Estimated by a model fitted to DFT

Calculations on hexagonal Mo2GaC(10-10)/tetragonal CuAu(101) with ML-predicted r2SCAN+rVV10 yield an interface separation energy of 1.94 J m⁻².
With ML-predicted r2SCAN+rVV10, we obtain for Fm-3m Xe(111) on F-43m CuI(110) an interface separation energy of 0.14 J m⁻².
With ML-predicted r2SCAN+rVV10, we obtain for Pm-3m Ti3AlN(111) on Fd-3m YNi2(100) an interface separation energy of 3.69 J m⁻².
With ML-predicted r2SCAN+rVV10, we obtain for tetragonal Pd4S(100)/chalcopyrite MgGeP2(100) (remark: this method failed a lab check: work of separation) an interface separation energy of 2.7 J m⁻².